Q: What does ML-GW (G₀W₀@r²SCAN) give for Hf₉O₂₈Sn₆ in Cc, no. 9?
A: The predicted energy gap is 4.17 eV.

Q: What does ML-r²SCANh give for Al₃As₄RbSn in P3m1, no. 156?
A: The high-frequency dielectric constant ε_∞ is 8.2.

Task: estimate the ML-r²SCAN+rVV10 with HSE06 band edges result for the O_{Te} defect in AsBiTe₃ in Fdd2, no. 43 (remark: further charges may be stable).
Answer: acceptor ionization energy (0/-1) 0.65 eV

Q: What does ML-r2SCAN give for the (0001) face of Ga₃MgZr₂ in P6₃/mmc, no. 194?
A: The E_ads(N) from r2SCAN is -1.49 eV.